Estimates for ideal, clean interfaces

crystal & theory & remark & interface separation energy [J m-2] \\
\hline
Cd(0001) on VSi2(0001) (C40 structure) & surrogate r2SCAN+rVV10 & this method has passed no lab check, and failed one on pairs that react & 1.41 \\